Approximate values from a learned model for materials that may not exist (not calculations):

| Crystal | Symmetry | System | Functional | Remark | Defect formation energy at mid-gap [eV] |
|---|---|---|---|---|---|
| Y3BiO3 | C2/m, #12 | Ag_Bi center, optimal growth conditions for forming the defect | ML-r2SCAN with HSE06 band edges | further charges may be stable | 0.29 |
| titanium trisulphide | P21/m, #11 | As_S center, optimal growth conditions for forming the defect | ML-r2SCAN+rVV10 with HSE06 band edges | further charges may be stable | 1.78 |
| CaAl2Te4 | P4/nbm, #125 | La_Ca center, optimal growth conditions for forming the defect | ML-r2SCAN+rVV10 with HSE06 band edges | further charges may be stable | -0.24 |
| Cu2TiSiS4 | Pmn21, #31 | Si_Cu center, optimal growth conditions for forming the defect | ML-r2SCAN with HSE06 band edges | further charges may be stable | 2.23 |